compound, space group, functional, interband part of Im ε(ω) at a photon energy of 0.5 eV
scandium titanium niobium nitride (Sc2TiNbN4), "I4/m, tetragonal", ML-DFT (r2SCAN), 32.4
mercury scandium nickel arsenide (HgScNi2As2), "P6_3/mmc, hexagonal", ML-DFT (r2SCAN), 41.0
zinc gold antimonide (ZnAu5Sb), "P4/mmm, tetragonal", ML-DFT (r2SCAN), 98
Ti-Nb-Mn compound Ti3Nb2Mn5, "Cmcm, orthorhombic", ML-DFT (r2SCAN), 76